Estimates, from a fitted model

compound | ML-estimated electron affinity EA [eV]
CsO0.06F0.94 (Fm-3m) -0.34
Sb2S5 4.19
SnH5S2I3O 3.89
GeH5N2SnCl3 3.01
SnTm3Na3S7 2.60
Ba0.96Sr0.04O 0.65
SnAgK3Sb2 2.15
Zn1.4Sn0.6O2 3.30